* BaV2O5 (space group Pmmn): ML-r²SCAN+U energy of the lowest non-ferromagnetic order relative to the ferromagnetic state -11 meV per magnetic atom